Surrogate-model predictions

formula & symmetry & case & functional & remark & result \\
\hline
AlAs & F-43m & N_As–V_As complex with charge +3, zinc-blende & ML-predicted r2SCAN & - & migration barrier 2.21 eV \\
cubic Sc2O3 & - & C_Sc-Ga_Sc complex & surrogate HSE06 & - & binding energy (Fermi level at mid-gap) 0.55 eV \\
zinc-blende InP & - & Cd on In's site next to Hf on In's site & ML-HSE06 & - & complex binding energy for total charge 0 0.32 eV \\
3C-SiC & - & single Sc atom replacing C with the Co_i defect as its nearest neighbour & surrogate HSE06 & shallow levels aren't counted & location of ε(+1/0) above the valence band edge 1.56 eV \\
HfO2 & Pca21 & W substituting for Hf paired with a C_i interstitial & ML-predicted HSE06 & - & fixed-charge binding energy for W_Hf(0) + C_i(0) → W_Hf–C_i(0) 1.53 eV \\
zinc-blende GaAs & - & S_As substitution next to Zr on the Ga site & surrogate HSE06 & - & binding energy for all-neutral constituents 0.33 eV \\
BN & F-43m & vanadium interstitial complexed with F at the N position & estimated HSE06 & - & binding energy (positive if they attract) (Fermi level at mid-gap) 0.75 eV \\
tetragonal rutile SnO2 & - & S_O-Si_Sn pair & ML-predicted HSE06 & - & binding energy (positive if they attract) (S_O(+2) + Si_Sn(0) → S_O–Si_Sn(+2)) 1.09 eV \\
Y3Al5O12 & Ia-3d & C migration by the vacancy mechanism, garnet, on O's site, paired with a vacancy of O, charge 0 & surrogate r2SCAN & - & activation energy for migration 1.87 eV \\
diamond-cubic Ge & Fd-3m & vanadium (V, which isn't a vacancy) on Ge's site next to interstitial F & ML-estimated HSE & shallow levels aren't counted & (0/−2) level relative to the valence band maximum 0.74 eV \\
monoclinic Ga2O3 & - & I atom occupying an O site next to an extra, interstitial Li atom & estimated HSE06 & - & Fermi-level-dependent binding energy at mid-gap -0.24 eV \\
ZnO & - & Cr_i in the 0 charge state, wurtzite & ML-estimated r2SCAN & - & activation energy for migration 1.01 eV \\
hexagonal La2O3 & P-3m1 & Sc on La's site next to interstitial C & ML-estimated HSE06 & - & reaction energy gain for Sc_La(0) + C_i(0) → Sc_La–C_i(0) 0.85 eV \\
wurtzite AlN & - & nearest-neighbour configuration of the H_i defect and substitutional As on the N site & ML-estimated HSE06 & - & defect-pair binding energy for As_N(+1) + H_i(+1) → As_N–H_i(+2) -0.18 eV \\
zinc-blende ZnTe & - & Be on Zn's site next to a vacancy of Te & ML-predicted HSE06 & - & Fermi-level-dependent binding energy at mid-gap 0.09 eV \\
α-quartz SiO2 & - & nearest-neighbor pair of S replacing an O atom and Fe on the Si site & surrogate HSE06 & - & binding energy (positive if they attract) (Fermi level at mid-gap) 0.51 eV \\
wurtzite GaN & - & beryllium in place of one gallium atom next to strontium on the gallium site & ML-predicted HSE06 & - & complex binding energy with E_F at the conduction band's bottom -0.12 eV \\
tungstenite (WS2) & P63/mmc & Cl on S's site next to Ge on W's site & ML-HSE06 & shallow levels aren't counted & CBM-referenced depth of ε(0/-1) 1.4 eV \\
bixbyite Y2O3 & - & Ti_Y substitutional defect immediately neighbouring a single Cd atom replacing Y & ML-predicted HSE06 & shallow levels aren't counted & ε(-2/-3) above the valence band maximum 5.57 eV \\
diamond cubic Si & Fd-3m & interstitial Be next to interstitial vanadium (V, which isn't a vacancy) & ML-estimated HSE06 & - & binding energy (positive if they attract) (Be_i(0) + vanadium_i(0) → Be_i–vanadium_i(0)) 1.11 eV \\
ZrO2 & P21/c & Co interstitial, q = +1, monoclinic & estimated r2SCAN & - & kinetic barrier to long-range diffusion 2.93 eV \\
SiGe, ordered as zinc blende (the real alloy is random) & - & Cr atom at an interstitial site [+3] & ML-r2SCAN & - & rate-limiting migration barrier 1.28 eV \\
ZnS & - & Pd atom at an interstitial site [0], zinc-blende & ML-HSE06 & - & migration barrier 0.65 eV \\
zinc-blende ZnSe & F-43m & Al at a site normally held by Zn as a nearest neighbour of one Ta atom in place of a host Zn atom & ML-predicted HSE06 & shallow levels aren't counted & +1/0 level relative to the VBM 1.99 eV \\
zinc-blende GaP & - & substitutional Ag on the Ga site and a vacant Ga site side by side & estimated HSE06 & shallow levels aren't counted & ε(-4/-5) above the valence band maximum 2.2 eV \\
diamond (C) & - & H_i interstitial beside La at a C site & ML-HSE06 & shallow levels aren't counted & E(+1/0) − E_VBM 1.39 eV \\
rhombohedral LaAlO3 & - & nearest-neighbor pair of a C_i interstitial and Se on the O site & surrogate HSE06 & - & neutral binding energy 0.42 eV \\
GeO2 & P42/mnm & interstitially diffusing Mn with charge +2, rutile & estimated r2SCAN & - & long-range migration barrier 0.77 eV \\
zinc-blende CdTe & - & single Mn interstitial directly beside P occupying one Te site & ML-predicted HSE06 & - & neutral binding energy 1.98 eV \\
rock-salt MgO & - & P_O-Na_i complex & surrogate HSE06 & shallow levels aren't counted & transition level for +1/0 relative to the VBM 2.41 eV \\
zircon, ZrSiO4 & - & Mg-on-Zr substitution as a nearest neighbour of a single Cu interstitial & estimated HSE06 & - & neutral-state association energy 8.42 eV \\
θ-Al2O3 & - & Nb-on-Al substitution paired with the B_Al substitutional defect at nearest-neighbour distance & ML-HSE06 & shallow levels aren't counted & (0/-1) level measured from the valence band maximum 6.1 eV \\